Neural-network predictions for real and hypothetical materials

Formula, Space group, Case, Functional, Remark, Result
Ag(111) on top of AlN(112̄0), -, -, ML-r2SCAN+rVV10, this method failed a lab check, work of separation 1.19 J/m²
orthorhombic Ga₂PbO₅, "Pnma, no. 62", (010) surface plane, ML-r2SCAN, -, ionization energy 7.33 eV